A fitted model's guesses for materials that may not exist (not calculations)

When 1L HfSe2 contacted by VTe2 is calculated with ML-r2SCAN+rVV10, the rigid work of separation is 0.3 J m⁻².

We ran ML-r2SCAN+rVV10 on monolayer MoSi2N4 on Pt(100) and found that its rigid work of separation is 0.6 J m⁻².

We ran ML-r2SCAN+rVV10 on 1L MoSe2 contacted by Td-MoTe2 and found that its rigid work of separation is 0.3 J m⁻².

We ran ML-r2SCAN+rVV10 on monolayer SnSe2 on Co(0001) and found that its rigid work of separation is 3.3 J m⁻².

We ran ML-r2SCAN+rVV10 on 1L SnSe contacted by Fe (110) and found that its rigid work of separation is 3.1 J m⁻².

We ran ML-r2SCAN+rVV10 on monolayer SnSe on Pb(110) and found that its rigid work of separation is 0.5 J m⁻².

When 1L HfSe2 contacted by Zr (0001) is calculated with ML-r2SCAN+rVV10, the rigid work of separation is 2.2 J m⁻².

When 1L ZrS3 contacted by Rh (110) is calculated with ML-r2SCAN+rVV10, the rigid work of separation is 3.5 J m⁻².

We ran ML-r2SCAN+rVV10 on 1L GeSe contacted by W (100) and found that its rigid work of separation is 5.2 J m⁻².

When 1L PbI2 contacted by Ni (100) is calculated with ML-r2SCAN+rVV10, the rigid work of separation is 1.8 J m⁻².

We ran ML-r2SCAN+rVV10 on monolayer GaTe on TiTe2 and found that its rigid work of separation is 0.2 J m⁻².

When 1L PtTe2 contacted by Au (100) is calculated with ML-r2SCAN+rVV10, the rigid work of separation is 1.1 J m⁻².

When 1L WSe2 contacted by Cu (111) is calculated with ML-r2SCAN+rVV10, the rigid work of separation is 0.8 J m⁻².

When 1L α-In2Se3 (octahedral In down) contacted by Sn (100) is calculated with ML-r2SCAN+rVV10, the rigid work of separation is 0.5 J m⁻².

When 1L α-In2Se3 (tetrahedral In down) contacted by MoSi2 (110) is calculated with ML-r2SCAN+rVV10, the rigid work of separation is 1.4 J m⁻².

We ran ML-r2SCAN+rVV10 on 1L PtS2 contacted by WSi2 (110) and found that its rigid work of separation is 1.4 J m⁻².

When monolayer PtTe2 on VS2 is calculated with ML-r2SCAN+rVV10, the rigid work of separation is 0.3 J m⁻².

When 1L antimonene contacted by ZrSiS is calculated with ML-r2SCAN+rVV10, the rigid work of separation is 0.3 J m⁻².

When 1L PtTe2 contacted by ZrSiSe is calculated with ML-r2SCAN+rVV10, the rigid work of separation is 0.3 J m⁻².

We ran ML-r2SCAN+rVV10 on 1L WSi2N4 contacted by WSi2 (110) and found that its rigid work of separation is 0.4 J m⁻².

We ran ML-r2SCAN+rVV10 on 1L ZrS2 contacted by Ir (110) and found that its rigid work of separation is 2.4 J m⁻².

We ran ML-r2SCAN+rVV10 on 1L BiOI contacted by Tl (10-10) and found that its rigid work of separation is 0.3 J m⁻².

We ran ML-r2SCAN+rVV10 on 1L GaS contacted by RhTe2 and found that its rigid work of separation is 0.2 J m⁻².

When 1L WSSe (S side down) contacted by Pd (110) is calculated with ML-r2SCAN+rVV10, the rigid work of separation is 1.5 J m⁻².